KNaThO3 in Cmcm was studied in ML-r²SCAN+rVV10, where its electron density of states mass equals 0.49 m_e.

C14H12O8S4 in P-1 was studied in ML-r²SCAN+rVV10, where its electron density of states mass equals 4.6 m_e.

PH4HTeO2 in Pm was studied in ML-r²SCAN+rVV10, where its electron density of states mass equals 1.61 m_e.

Within ML-r²SCAN+rVV10, C6H6CuBrN2O in P2_1/c is found to have an electron density of states mass of 6.7 m_e.

C38H8F20Mo2P2O8 in P-1 was studied in ML-r²SCAN+rVV10, where its electron density of states mass equals 7.0 m_e.

Tl3InBr4 in I4/mmm was studied in ML-r²SCAN+rVV10, where its electron density of states mass equals 0.52 m_e.

Within ML-r²SCAN+rVV10, MgGaCOCl4 in P-1 is found to have an electron density of states mass of 10.4 m_e.

Sn2Te9 in C2/c was studied in ML-r²SCAN+rVV10, where its electron density of states mass equals 0.71 m_e.

NaTa2VF11 in P-1 was studied in ML-r²SCAN+U, where its electron density of states mass equals 12.9 m_e.

Within ML-r²SCAN+rVV10, RbInSn2Cl6 in R3 is found to have an electron density of states mass of 2.9 m_e.

Nb3SeBr6Sb in P3m1 was studied in ML-r²SCAN+rVV10, where its electron density of states mass equals 3.1 m_e.

BaSrCaTeO6 in P222 was studied in ML-r²SCAN, where its electron density of states mass equals 0.53 m_e.

Be2Sn2BrF9 in C2 was studied in ML-r²SCAN, where its electron density of states mass equals 3.0 m_e.

Ca2PbO4 in Pbam was studied in ML-r²SCAN, where its electron density of states mass equals 0.42 m_e.

RaPdF6 in R-3m was studied in ML-r²SCAN, where its electron density of states mass equals 6.4 m_e.

Within ML-r²SCAN, RbZn4(BO3)3 in P2/c is found to have an electron density of states mass of 0.48 m_e.